Estimated by a model fitted to DFT

At the ML-r2SCAN+rVV10 level, CoSi$_2$(110) covered by TiAl(101) (remark: this method has passed no lab check, and failed one on pairs that react) shows an ideal work of separation (W$_{sep}$) of 3.57 J m-2.

At the ML-r2SCAN+rVV10 level, Al(001) on CoSi(001) (FeSi structure) (remark: this method has passed no lab check, and failed one on pairs that react) shows an ideal work of separation (W$_{sep}$) of 2.84 J m-2.

According to ML-r2SCAN+rVV10, P63/mmc Co(0001) on I41/amd YSi2(001) has a separation work of 3.29 J m-2.

At the ML-r2SCAN+rVV10 level, P-6m2 NbN(10-12) on I-4 Zr3Te(100) shows a separation work of 4.21 J m-2.